Approximate values: calculated results with some random noise added.

Modelling the B_{C}–B_{C} center in 4H-silicon carbide (P6₃mc) (remark: B_C–B_C(+4) may not be converged; at or just beyond a band edge in HSE06) with approximate HSE06, one finds that the transition level below conduction band (+4/+1) is 3.86 eV.
What does approximate HSE06 give for the transition level below conduction band (+1/0) of interstitial F in CaF2 (Fm-3m) (remark: the host may rearrange around F_i(+1))? 8.30 eV.
Here the transition level below conduction band (-1/-2) for the Ge_{Si}–V_{O} center in alpha-quartz silica (remark: the host may rearrange around Ge_Si–v_O(-2)) is given by approximate HSE06 as 0.58 eV.
The approximate HSE06 value of the transition level below conduction band (+6/+4) for the S_{O} defect in m-hafnia (remark: the host may rearrange around S_O(+6); S_O(+6) may not be converged) is 4.6 eV.
Method: approximate HSE06; property: transition level below conduction band (+2/+1); structure: the N_{O}–Zn_{In} center in bixbyite indium(III) oxide; value: about 0.23 eV.
The table lists the approximate HSE06 transition level below conduction band (+2/+1) for O on C's site next to S on C's site in 4H-SiC (P63mc) as about 0.42 eV.
What does approximate HSE06 give for the transition level below conduction band (0/-1) of Ca on Ga's site next to Mg on Ga's site in wurtzite GaN (P63mc)? about 3.20 eV.
According to approximate HSE06, the transition level below conduction band (0/-3) for the Al_{Hf}–C_{O} center in HZO (HfZrO₄) (Pc, ordered alloy structure) equals 1.90 eV.
For the Ag_{Zn}–V_{Zn} center in cubic zinc sulphide (remark: Ag_Zn–v_Zn can rearrange into a lower defect), the transition level below conduction band (-1/-2) expected from approximate HSE06 is about 1.75 eV.
Within approximate HSE06, the transition level below conduction band (+4/+2) for a vacancy of O next to a vacancy of O in theta-Al2O3 (C2/m) (remark: v_O–v_O(+4) has rearranged away from the named sites; v_O–v_O(+4) may not be converged) comes to about 3.93 eV.
